These calculated values have been blurred a little, so none is exact.

For reference, the approximate dielectric-dependent hybrid with spin–orbit coupling band offset VBM(K₀.₅Ag₀.₅Ta₀.₅Sb₀.₅O₃) − VBM(YInO₃) for K₀.₅Ag₀.₅Ta₀.₅Sb₀.₅O₃/YInO₃, strained to YInO₃ (001) is about -0.11 eV.
The approximate HSE06 functional places the binding energy E_b (positive = bound) for Fermi energy at the valence band edge for P on C's site next to interstitial H in C (Fd-3m) (remark: P_C–H_i(+2) is lower with its parts further apart) at -1.00 eV.
Applied to B in place of Si at the interface of GaP on Si(001) (1.69×10¹⁴ per cm²), approximate r2SCAN gives the ΔE (substituting for Si in Si atomic layer 7, with respect to the main interfacial site) as about 0.2 eV.
Method: approximate r2SCAN; property: barrier to migration along the (0 0 1) plane; structure: Sbᵢ diffusion in rhombohedral LiTaO₃ (R3c, q=+5); value: about 4.75 eV.
Approximate r2SCAN interfacial segregation energy relative to bulk GaAs for Fe in place of Ga or In at the interface of In0.25Ga0.75As on GaAs(001) (1.56×10¹⁴ per cm²): -0.08 eV.
With exchange and correlation described by approximate HSE06, the E_seg (from bulk Si) for Tl_Ge or Tl_Si at the Si₀.₅Ge₀.₅/Si(110) interface (1.19 × 10¹⁴ atoms per square centimeter) (remark: the alloy is an ordered stand-in) is -0.3 eV.
For the complex formed by a N atom occupying a P lattice site and a Te atom occupying a P lattice site in Ga1 P1 (remark: the host may rearrange around N_P–Te_P(-1)), the (+1/-1) defect level above the top of the valence band at the approximate HSE06 level of theory is about 1.5 eV.
This section concerns Zn₀.₆₂₅Cd₀.₃₇₅Se₀.₃₁₂₅Te₀.₆₈₇₅/InPSb (31.25% Sb), strained to GaSb (110) (remark: this method failed a lab check: barrier for electrons), whose band offset CBM(InP₀.₆₈₇₅Sb₀.₃₁₂₅) − CBM(Zn₀.₆₂₅Cd₀.₃₇₅Se₀.₃₁₂₅Te₀.₆₈₇₅) in approximate HSE06 with spin–orbit coupling is -0.79 eV.
Density functional theory with approximate r2SCAN puts the E_seg (from bulk Ge) for substitutional Ga on Ge or Si sites at the Ge/Si(001) interface (0.84 × 10¹⁴ atoms per square centimeter) at about 0.10 eV.
The predicted binding energy E_b (positive = bound) for (C_O-Mg_Al) (q = 0) from C_O (q = +1) + Mg_Al (q = -1) for the complex formed by a C atom occupying an O lattice site and a Mg atom occupying an Al lattice site in α-Al₂O₃ (R3̄c), using approximate r2SCAN, is about 0.65 eV.
Modelling C on N's site next to a vacancy of Al in wurtzite AlN (P63mc) (remark: C_N–v_Al can rearrange into a lower defect) with approximate r2SCAN, one finds that the (-2/-3) defect level above the top of the valence band is about 2.93 eV.
The approximate HSE06 binding energy E_b (positive = bound) for neutral pair from neutral constituents for the complex formed by a Sr-site vacancy and interstitial H in antiferrodistortive SrTiO₃ (remark: sensitive to the host's soft mode; the perfect host can distort, which the reference lacks; the host may rearrange around v_Sr(0)) is about 3.2 eV.
Approximate r2SCAN+rVV10 with HSE06 band edges band offset CBM(WTeS) − CBM(MoTeSe) for monolayer WTeS stacked on monolayer MoTeSe: about -0.56 eV.
The value we adopt for the approximate r2SCAN with HSE06 band edges E_F − E_v at the interface of amorphous Al₂O₃ covered by crystalline Zr₃AlN₄, with 2 interfacial O atoms per nm² (remark: a learned potential made the glass; doubtful) is about 5.04 eV.
For the Bi–vacancy pair (E center) in Ge, the binding energy E_b (positive = bound) for Fermi energy at the conduction band edge at the approximate HSE06 level of theory is about 2.01 eV.
Method: approximate r2SCAN with HSE06 band edges; property: E_c − E_F at the interface; structure: CoSi2 on CdS(0001) (remark: this method failed a lab check: a barrier's change between two contacts on one III–V crystal; this method failed a lab check: a barrier's change between two nitrides or other such compounds on Si or Ge); value: 0.5 eV.
Here the band offset CBM(GaAs₀.₅₆₂₅P₀.₄₃₇₅) − CBM(In₀.₁₈₇₅Ga₀.₈₁₂₅P) for InGaP (18.75% In)/GaAsP (43.75% P), strained to GaP (001) is given by approximate HSE06 with spin–orbit coupling as 0.01 eV.
With exchange and correlation described by approximate r2SCAN, the free energy of grain boundary segregation for the O impurity in Mo at T = 900 K is about -2.71 eV.
